At the ML-r2SCAN+U level, orthorhombic VOF3 (Cmcm, No. 63) (remark: without LO-TO splitting) shows a highest phonon wavenumber at q = 0 (without LO–TO splitting) of 1075 1/cm.

At the ML-r2SCAN+rVV10 level, tetragonal CsAl(NH2)4 (P4/n, No. 85) shows a conduction-band effective mass of 0.42 mₑ.

According to ML-r2SCAN+rVV10 with HSE06 band edges, LiCl(100)/CaPtO3(110) has a valence band discontinuity ΔEv (positive if higher in LiCl) of -1.82 eV.

According to ML-r2SCAN+U, triclinic CrW3(PO4)6 (P1, No. 1) has a conduction-band effective mass of 5.1 mₑ.